Estimated by a model fitted to DFT

When the nearest-neighbour pair of Cl at a site normally held by C and substitutional Y on the Si site in 4H-SiC [P63mc] is calculated with surrogate HSE06, the E_B (neutral) is 3.26 eV.